The numbers that follow are not calculations or measurements: all are machine-learned estimates of what the specified method would give. Some random noise has been added.

With exchange and correlation described by ML-predicted HSE06, the Eb for neutral pair from neutral constituents (isolated defects minus complex) for a pair made of a Cd-for-N substitution and a Mg-for-Si substitution (Cd_{N}–Mg_{Si}) in sinoite (disilicon dinitride oxide) is 4.15 eV.
Next is a Nb interstitial neighboring N on a lattice site in cubic diamond (C), where ML-predicted HSE06 puts the Eb (neutral defects, positive if bound) at 5.1 eV.
The complex binding energy (energy cost of separating the pair) for neutral pair from neutral constituents that ML-predicted HSE06 assigns to interstitial Li next to interstitial Nb in Cu2O (Pn-3m) is about 2.2 eV.
Property: complex binding energy (energy released on pairing) for neutral defects; system: a molybdenum–carbon defect pair (Mo_i–C_i) in rutile titanium dioxide (P42/mnm); ML-predicted HSE06 value: about 1.80 eV.
When a Co_N-Vac_O pair in Si₂N₂O (No. 36) is treated with ML-predicted HSE06, the binding energy of the complex (positive if bound) for neutral pair from neutral constituents is 2.05 eV.
ML-predicted HSE06 | the complex formed by Sb at the As position and Na at the Ga position (Sb_As–Na_Ga) in cubic GaAs | complex binding energy (neutral pair from neutral constituents, > 0 is attractive) | 0.3 eV
Based on ML-predicted HSE06, the E_bind (energy cost of separating the pair) for neutral pair from neutral constituents for a vacancy of In next to Na on In's site in CuAu-I ordered InGaAs2 (P-4m2, an ordered alloy) is estimated at 1.07 eV.
The predicted binding energy (positive if they attract) (between neutral defects) for the Co–Hf complex (Co_i–Hf_i) in 2H-WSe2, using ML-predicted HSE06, is 1.3 eV.
Q: What is the ML-predicted HSE06 binding energy of the complex (isolated defects minus complex) for neutral pair from neutral constituents for an Y–Ru defect pair (Y$_\text{In}$–Ru$_\text{i}$) in CuAu-I ordered In$_{0.5}$Ga$_{0.5}$As (P$\bar{4}$m2, ordered alloy)? A: 1.0 eV.
With exchange and correlation described by ML-predicted HSE06, the binding energy (isolated defects minus complex) for neutral defects for the O–Si complex (O_F–Si_Ca) in calcium fluoride (Fm-3m) is about 7.5 eV.
As for P on C's site next to interstitial O in 4H-SiC (P63mc), the binding energy (positive if bound) for neutral pair from neutral constituents with ML-predicted HSE06 comes out at 1.8 eV.
We consider a complex of a tellurium atom occupying an oxygen lattice site and interstitial sodium (Te_O–Na_i) in rocksalt MgO, for which the ML-predicted HSE06 complex binding energy for neutral pair from neutral constituents (positive if bound) is 0.87 eV.
With exchange and correlation described by ML-predicted HSE06, the Eb for neutral defects (energy released on pairing) for a Co–Mn defect pair (Co_{i}–Mn_{i}) in 3C-SiC (F-43m) is 2.3 eV.
Q: What is the ML-predicted HSE06 binding energy of the complex (positive means attraction) for neutral defects for Li on Ce's site next to P on Ce's site in ceria (CeO2) (Fm-3m)? A: 3.2 eV.
If you need the binding energy Eb (neutral pair from neutral constituents, isolated defects minus complex) for the Pd-vacancy pair (Pd_i–V_O) in alpha-quartz silica (#154), ML-predicted HSE06 gives about 4.35 eV.
Modelling a Hf$_{Zr}$-Li$_{i}$ pair in ZrSiO$_{4}$ (I4$_{1}$/amd) with ML-predicted HSE06, one finds that the pair binding energy (energy cost of separating the pair) for neutral defects is about 1.27 eV.
Density functional theory with ML-predicted HSE06 puts the pair binding energy (neutral defects, > 0 is attractive) for Ga-site Mo next to Fe at an interstitial site (Mo_Ga–Fe_i) in GaAs at 1.8 eV.
